Surrogate-model predictions

ML-estimated r2SCAN+rVV10 gives R-3m Y2C(10-14) on Fm-3m DyH2(110) an interface separation energy of 1.59 J/m².